Estimated by a model fitted to DFT

Pnnm PtGe₂(010)/P4/mmm PdHg(101) / estimated r2SCAN+rVV10 / interfacial work of separation: 1.94 J/m2